crystal, space group, system, method, remark, result
Cu6ZrLa, "Pmm2, #25", -, ML-r2SCAN, -, K_0 105 GPa
bcc W(100) covered by tetragonal SnO2(110), -, -, ML-r2SCAN+rVV10, this method failed a lab check, W_sep 3.4 J/m²
glassy Bi0.31Si0.18Te0.28Se0.23, -, -, ML-r2SCAN+rVV10, a learned potential made the glass, density 5.5 g cm⁻³
Sb2O5 (antimony pentoxide), "P212121, #19", substitutional Mo impurity at the Sb site (Mo_Sb), ML-HSE06, further charges may be stable, (0/−) CTL above the VBM 3.3 eV
"P63/mmc Ti2AlC(0001) on Pm-3m LaAlO3(110), fit 2", -, -, ML-r2SCAN+rVV10, this method failed a lab check, W_sep 2.6 J/m²
AuNi2Sc6, "Immm, #71", -, ML-r2SCAN, -, estimated band-gap energy 0.0 eV
glassy Nb0.25As0.21Se0.54, -, -, ML-r2SCAN+rVV10, a learned potential made the glass, ΔE_f -0.5 eV atom⁻¹
Sc5ZnSe4, "I4/m, #87", -, ML-r2SCAN, -, K_0 80 GPa
LiSn15Te6Se10, Imm2, -, ML-r2SCAN+rVV10, -, Drude plasma energy ħΩ_p 2.3 eV
ZrZn2Pd2RuRh4, Cmmm, -, ML-r2SCAN, -, ΔH_f -0.4 eV atom⁻¹
Pt3Ca deposited on amorphous HfSiO4, -, -, ML-r2SCAN, a learned potential made the glass, unrelaxed work of separation 1.5 J/m²
CaRhGeSi2, I4mm, (110) surface, ML-PBEsol, -, workfunction 4.0 eV
Ga8Au3Sr3, "C2/m, #12", -, ML-r2SCAN, -, K_0 66 GPa
Sc3PtZn2, "R-3m, #166", (10-11) face, ML-r2SCAN, -, workfunction 3.3 eV
Al4C3 (aluminum carbide), "R-3m, #166", substitutional Si impurity at the Al site (Si_Al), ML-r2SCAN with HSE06 band edges, further charges may be stable, (+/0) CTL above the VBM 2.2 eV
Zr4Fe18Ge2Au3, "R3m, #160", (01-18) face, ML-r2SCAN, -, workfunction 4.0 eV